an orthorhombic Rb$_{2}$PtS$_{2}$(001)/hexagonal MoTe$_{2}$(0001) heterostructure was studied in ML-r2SCAN+rVV10 with HSE06 band edges, where its ΔE$_{c}$ (film relative to the substrate) equals 1.70 eV.